Estimates from a network trained on simulations for possibly hypothetical materials:

## interface of β-Al0.5In0.25Ga1.25O3 with β-Al1.5Ga0.5O3, strained to β-AlGaO3 (001)
an ML model of a dielectric-dependent hybrid with spin–orbit coupling results
remark: this method failed a lab check
VBO (β-Al0.5In0.25Ga1.25O3 relative to β-Al1.5Ga0.5O3): 0.42 eV

## YNiBi(110)/Tl2PtCl6(111) junction
ML-r2SCAN+rVV10 with HSE06 band edges results
VBO (YNiBi relative to Tl2PtCl6): 2.24 eV

## CaMg5Cl12 in C2/m, (110) surface, from the bulk band edges
ML-r2SCAN+rVV10 results
valence band maximum below the vacuum level: 8.45 eV

## Re(0001)–antifluorite-structured Na2O(111) interface
ML-r2SCAN+rVV10 with HSE06 band edges results
n-type Schottky barrier: 2.60 eV

## amorphous Si–As–Se (12 at.% Si, 26 at.% As and 62 at.% Se)
ML-r2SCAN+rVV10 results
remark: a learned potential made the glass
ΔEf: -0.16 eV atom⁻¹

## Ru(0001)–Zr-terminated aluminium diboride-structured ZrB2(0001) interface
ML-r2SCAN+rVV10 results
remark: this method failed a lab check
interfacial cleavage energy: 5.42 J/m2

## AcHFCl in R3m
ML-HSE06 results
estimated band gap Eg: 5.81 eV

## Tl(0001)–γ-LiAlO2-structured LiAlO2(100) interface
ML-r2SCAN+rVV10 results
remark: this method failed a lab check
interfacial cleavage energy: 0.35 J/m2

## interface of In0.6875Al0.3125P0.8125Sb0.1875 with InP, strained to GaAs (001)
ML-HSE06 with spin–orbit coupling results
remark: this method failed a lab check
VBO (In0.6875Al0.3125P0.8125Sb0.1875 relative to InP): 0.34 eV

## Zr(0001) on Nb2O5(111) (B-type pentoxide structure)
ML-r2SCAN+rVV10 results
remark: this method failed a lab check
interfacial cleavage energy: 3.51 J/m2

## BaIrAs2 in P21/m, (10-1) surface
ML-r²SCAN results
specific surface energy: 0.59 J/m2

## Sn in I4_1/amd, dilute solid solution of germanium
ML-r²SCAN results
solution energy relative to the elemental solute: 0.47 eV

## Tb3Si2S8I in C2/c
ML-r²SCAN results
static εr: 15.1

## GdNi2Al3 in P6/mmm, neutral V_Al, Al-rich conditions
ML-r²SCAN results
E_f: 2.57 eV

## double-layer Ca2CuO2Br2
ML-r2SCAN+rVV10 results
remark: this method failed a lab check
reversible work of separation per unit interface area: 0.274 J/m2

## amorphous Hf0.41Zr0.32Nb0.27Ox
ML-r2SCAN+rVV10 results
remark: a learned potential made the glass
elastic modulus: 124 GPa

## interface between Pd3Ti and amorphous Al2O3, with 7 O/nm² at the interface
ML-r²SCAN results
remark: a learned potential made the glass
work of separation with slabs frozen at the interface geometry: 3.13 J/m2

## Ce4PaS10 in I4/m, (110) surface
ML-r²SCAN results
specific surface energy: 0.57 J/m2

## NaF(100)/Bi12SiO20(100) junction
ML-r2SCAN+rVV10 with HSE06 band edges results
VBO (NaF relative to Bi12SiO20): -2.49 eV

## LaZn2P2 in P-3m1, (0001) surface
ML-PBEsol results
work function: 4.08 eV

## Rh2GeCr in P4/mmm
ML-r²SCAN results
estimated band gap Eg: 0.00 eV

## ordered Cd0.5Mg0.5S in Pmc2_1, Li_Cd
ML-r2SCAN with HSE06 band edges results
remark: further charges may be stable
(0/-) level relative to the valence band maximum: 0.81 eV

## Ti3Ni2C in P4_132, Ni–Ti exchange defect, charge: 0
ML-r²SCAN results
antisite pair formation energy (nearby sites): 1.64 eV

## interface of InP with InAs0.5625P0.4375, strained to InP (110)
ML-HSE06 with spin–orbit coupling results
remark: this method failed a lab check
CBO (InAs0.5625P0.4375 relative to InP): -0.21 eV

## V3Cu in Pm-3m, V and Cu on each other's sites, charge: 0
ML-r²SCAN results
antisite pair formation energy (nearby sites): 0.62 eV

## Lu2VO5 in P2_12_12_1, neutral v_O, O-rich conditions
ML-r²SCAN results
E_f: 4.99 eV

## HfB12(111) deposited on Ba2ZrO4(001)
ML-r2SCAN+rVV10 results
remark: this method failed a lab check
work of separation (WoS): 1.65 J/m2

## Ba8Ta4P3N9 in C2/m
ML-r²SCAN results
electronic dielectric constant: 6.18

## Ba5Pa4O15 in P-3m1, V_Pa
ML-HSE06 results
remark: further charges may be stable
(+/0) level relative to the valence band maximum: 1.07 eV

## FeCuSe3S3 in F-43m
ML-r²SCAN results
B0: 39.9 GPa

## HfNb2C3 in P6_3/mmc
ML-r²SCAN results
room-temperature resistivity: 48 uOhm cm

## Ir2Si(010) deposited on TiO2(100) [P4_2/mnm]
ML-r2SCAN+rVV10 results
remark: this method failed a lab check
work of separation (WoS): 1.12 J/m2